According to ML-DFT (r2SCAN), amorphous SiO2/HfO2 with a mixed-oxide dipole layer (50% Ra, 50% Zr) (remark: a learned potential made the glass; this method failed a lab check; the HfO2 is largely crystalline) has a threshold shift of -0.739 V.
At the ML-DFT (r2SCAN) level, amorphous SiO2/HfO2 with a mixed-oxide dipole layer (75% P, 25% Eu) (remark: a learned potential made the glass; this method failed a lab check; the HfO2 is largely crystalline) shows a threshold shift of -0.468 V.
According to ML-DFT (r2SCAN), amorphous SiO2/HfO2 with a mixed-oxide dipole layer (50% La, 50% Ce) (remark: a learned potential made the glass; this method failed a lab check; the HfO2 is largely crystalline) has a threshold shift of -0.543 V.
According to ML-DFT (r2SCAN), amorphous SiO2/HfO2 with a mixed-oxide dipole layer (75% W, 25% U) (remark: a learned potential made the glass; this method failed a lab check; the HfO2 is largely crystalline) has a threshold shift of -0.231 V.
According to ML-DFT (r2SCAN), amorphous SiO2/HfO2 with a mixed-oxide dipole layer (75% U, 25% La) (remark: a learned potential made the glass; this method failed a lab check; the HfO2 is largely crystalline) has a threshold shift of -0.266 V.
At the ML-DFT (r2SCAN) level, amorphous SiO2/HfO2 with an oxide layer of 75% Eu and 25% Pb (remark: a learned potential made the glass; this method failed a lab check; the HfO2 is largely crystalline) shows a threshold shift of -0.570 V.
According to ML-DFT (r2SCAN), amorphous SiO2/HfO2 with a mixed-oxide dipole layer (75% Nb, 25% La) (remark: a learned potential made the glass; this method failed a lab check; the HfO2 is largely crystalline) has a threshold shift of -0.280 V.
According to ML-DFT (r2SCAN), amorphous SiO2/HfO2 with an oxide layer of 75% Mo and 25% Pr (remark: a learned potential made the glass; this method failed a lab check; the HfO2 is largely crystalline) has a threshold shift of -0.357 V.
At the ML-DFT (r2SCAN) level, amorphous SiO2/HfO2 with a mixed-oxide dipole layer (75% Yb, 25% Pa) (remark: a learned potential made the glass; this method failed a lab check; the HfO2 is largely crystalline) shows a threshold shift of -0.156 V.
At the ML-DFT (r2SCAN) level, BeO_x-inserted amorphous SiO2/HfO2 at a cation dose of 10.9×10¹⁴ cm⁻² (remark: a learned potential made the glass; this method failed a lab check; the HfO2 is largely crystalline) shows a threshold shift of 0.054 V.
According to ML-DFT (r2SCAN), amorphous SiO2/HfO2 with a mixed-oxide dipole layer (75% B, 25% Y) (remark: a learned potential made the glass; this method failed a lab check; the HfO2 is largely crystalline) has a threshold shift of -0.229 V.
According to ML-DFT (r2SCAN), amorphous SiO2/HfO2 with a mixed-oxide dipole layer (50% Th, 50% Ti) (remark: a learned potential made the glass; this method failed a lab check; the HfO2 is largely crystalline) has a threshold shift of -0.218 V.
At the ML-DFT (r2SCAN) level, amorphous SiO2/HfO2 with a mixed-oxide dipole layer (50% Ca, 50% Nd) (remark: a learned potential made the glass; this method failed a lab check; the HfO2 is largely crystalline) shows a threshold shift of -0.762 V.
At the ML-DFT (r2SCAN) level, amorphous SiO2/HfO2 with an oxide layer of 75% Tm and 25% Sn (remark: a learned potential made the glass; this method failed a lab check; the HfO2 is largely crystalline) shows a threshold shift of -0.212 V.
According to ML-DFT (r2SCAN), amorphous SiO2/HfO2 with an oxide layer of 50% Mg and 50% Zr, at 3.6×10¹⁴ cations/cm² (remark: a learned potential made the glass; this method failed a lab check; the HfO2 is largely crystalline) has a threshold shift of -0.186 V.
At the ML-DFT (r2SCAN) level, amorphous SiO2/HfO2 with a mixed-oxide dipole layer (75% U, 25% Ga) (remark: a learned potential made the glass; this method failed a lab check; the HfO2 is largely crystalline) shows a threshold shift of -0.130 V.